formula & symmetry & system & theory & electron work function [eV] \\
\hline
GePdGa5 & P4/mmm & (102) surface & ML-r²SCAN & 4.32 \\